Surrogate-model predictions

{"compound": "SiC", "space_group": "P63mc", "system": "+1 state of H on the Si site paired with a Si vacancy, 4H", "method": "ML-estimated r2SCAN", "migration energy [eV]": 4.08}
{"compound": "zinc-blende AlAs", "system": "N_As with a neighbouring V_As in the +3 charge state", "method": "ML-predicted HSE06", "rate-limiting migration barrier [eV]": 2.22}
{"compound": "ZrO2", "space_group": "P42/nmc", "system": "N migration by the interstitial mechanism, tetragonal, charge +1", "method": "ML-HSE06", "hopping barrier for long-range diffusion [eV]": 1.46}
{"compound": "NiSi", "system": "F substituting Ni and migrating via a Ni vacancy, orthorhombic", "method": "ML-r2SCAN", "migration energy [eV]": 2.07}
{"compound": "ZrSiO4", "space_group": "I41/amd", "system": "La_i carrying total charge +3, zircon-type", "method": "ML-estimated r2SCAN", "migration barrier [eV]": 1.32}
{"compound": "zinc-blende ZnSe", "system": "Zr_i in charge state +4", "method": "estimated r2SCAN", "long-range migration barrier [eV]": 1.84}
{"compound": "GeO2", "space_group": "P3121", "system": "migration of interstitial Cr, α-quartz, charge +1", "method": "ML-predicted r2SCAN", "diffusion barrier [eV]": 0.29}
{"compound": "AlN", "system": "+2 state of Te on interstitial sites, wurtzite", "method": "ML-HSE06", "rate-limiting migration barrier [eV]": 1.76}
{"compound": "In2O3", "space_group": "Ia-3", "system": "strontium migration by the vacancy mechanism, bixbyite, on In's site, paired with a vacancy of In, charge -4", "method": "ML-r2SCAN", "migration barrier [eV]": 2.28}
{"compound": "ZnO", "system": "N_O-V_O pair in the -1 charge state, wurtzite", "method": "ML-r2SCAN", "migration enthalpy [eV]": 2.64}
{"compound": "Sc2O3", "space_group": "Ia-3", "system": "interstitial Re diffusion, bixbyite, charge +1", "method": "ML-predicted r2SCAN", "migration barrier [eV]": 2.18}
{"compound": "HfO2", "space_group": "Pca21", "system": "bromine migration by the vacancy mechanism, polar orthorhombic, on O's site, paired with a vacancy of O, charge +1", "method": "ML-estimated r2SCAN", "migration barrier [eV]": 2.7}
{"compound": "TiO2", "space_group": "I41/amd", "system": "interstitial Mn atom, q = 0, anatase", "method": "ML-estimated HSE06", "rate-limiting migration barrier [eV]": 0.75}
{"compound": "Al2O3", "system": "As_i, q = +5, θ-phase", "method": "estimated HSE06", "long-range migration barrier [eV]": 2.18}
{"compound": "Cu2O", "space_group": "Pn-3m", "system": "interstitially diffusing Mn with charge +1, cuprite", "method": "ML-predicted r2SCAN", "activation energy for migration [eV]": 0.61}
{"compound": "wurtzite BeO", "system": "Br(i) in the -1 charge state", "method": "ML-predicted r2SCAN", "migration barrier [eV]": 1.9}